Estimated by a model fitted to DFT

* P63/mmc Ti2GaN(0001) on Pnma MoO3(100): ML-predicted r²SCAN+rVV10 (remark: this method failed a lab check: work of separation) work of separation 4.85 J/m²
* Pnma TiSi(210) on Fm-3m NbC(100): ML-predicted r²SCAN+rVV10 work of separation 1.92 J/m²